Output of a DFT surrogate for known or invented materials.

Cmcm BaPd(010) on Pm-3m AuZn(100) / ML-r2SCAN+rVV10 (remark: this method failed a lab check) / interface separation energy 1.75 J/m2
SrBaTeSe in R3m, rhombohedral, selenium-on-tellurium antisite (Se_Te), in the growth that favours it most / ML-r2SCAN+rVV10 with HSE06 band edges (remark: further charges may be stable) / defect formation energy with EF halfway between the VBM and CBM 0.02 eV
Zr2HfSc6 in C2/m, monoclinic / ML-r2SCAN / enthalpy of formation 0.06 eV per atom
Sb(0001) on Ni2Si(210) (Co2Si structure) / ML-r2SCAN+rVV10 (remark: this method failed a lab check) / work of interfacial separation per unit area 1.30 J/m2
GaSb/Zn0.5Cd0.5Se0.5625Te0.4375 interface, coherently strained to (001)-oriented InP / ML-HSE06+SOC (remark: this method failed a lab check) / CBO (Zn0.5Cd0.5Se0.5625Te0.4375 − GaSb) -0.40 eV
antimony in R-3m, rhombohedral, isolated Sn solute atom / ML-r2SCAN+rVV10 / solution energy E_sol (elemental solute reference) 0.05 eV
Si6Tc3Ge2W(01-13) surface in P-3m1, trigonal / ML-r2SCAN / γ_surf 1.76 J/m2
a-Si0.54Ga0.34B0.12OxNy (N/(N+O) = 0.4) / ML-r2SCAN (remark: a learned potential made the glass) / low-frequency dielectric constant 7.6
GaTiAsO6 in Pna21 / ML-r2SCAN+rVV10 / mh 3.11 mₑ
ZrS2 monolayer/Cr (110) / ML-r2SCAN+rVV10 / unrelaxed interfacial cleavage energy 2.90 J/m2
amorphous Al65B35 oxynitride with 28% N / ML-r2SCAN (remark: a learned potential made the glass) / low-frequency dielectric constant 7.5
amorphous C67Mo33 at 2.225 g/cm³ / ML-r2SCAN+rVV10 (remark: a learned potential made the glass) / modulus of elasticity 243 GPa